N4PbSiZn2 (space group Pmn21) was studied in ML-HSE06, where its volume equals 12.0 A^3/atom.